Estimated by a model fitted to DFT

estimated HSE06 gives the P_O-P_Hf associate in monoclinic HfO2 (remark: shallow levels aren't counted) an E_CBM - E(4+/0) of 3.31 eV. ML-HSE06 predicts that a vanadium substitutional adjacent to a selenium substitutional in cubic diamond (C) (remark: shallow levels aren't counted) has an E_CBM - E(0/-) of 0.85 eV. surrogate HSE06 predicts that the Si_Al-Ba_Al associate in wurtzite AlN (P63mc) (remark: shallow levels aren't counted) has an E_CBM - E(2+/+) of 5.02 eV.